Estimates for ideal, clean interfaces

formula & theory & remark & result \\
\hline
α-MoB-type WB(110) with a Pt(001) overlayer & estimated r²SCAN+rVV10 & this method has passed no lab check, and failed one on pairs that react & work of interfacial separation per unit area 4.39 J m-2 \\
rhenium diboride-type ReB$_2$(10$\bar{1}$0) with a Rh(001) overlayer & estimated r²SCAN+rVV10 & this method has passed no lab check, and failed one on pairs that react & work of interfacial separation per unit area 5.61 J m-2 \\
Pm-3n Mo3Ge(111) on P63/mmc InSe(0001) & estimated r²SCAN+rVV10 & this method failed a lab check: work of separation & interface separation energy 1.93 J m-2 \\
IrO$_2$(110) [P4$_2$/mnm]/HfRu(100) [Pm$\bar{3}$m] stack & estimated r²SCAN+rVV10 & - & interface separation energy 6.31 J m-2 \\
VN(100) [Fm$\bar{3}$m]/AgAlS$_2$(101) [I$\bar{4}$2d] stack & estimated r²SCAN+rVV10 & this method failed a lab check: work of separation & interface separation energy 1.13 J m-2 \\
P-3m1 Ag2F(10-10) on I41/amd Sn(100) & estimated r²SCAN+rVV10 & - & interface separation energy 1.31 J m-2 \\
Pm-3m PdCu3(110) on Fm-3m YB12(110) & estimated r²SCAN+rVV10 & - & interface separation energy 3.5 J m-2 \\
Ta-terminated TaN(10$\bar{1}$1) (tungsten carbide type) with an Al(111) overlayer & estimated r²SCAN+rVV10 & this method has passed no lab check, and failed one on pairs that react & work of interfacial separation per unit area 3.41 J m-2 \\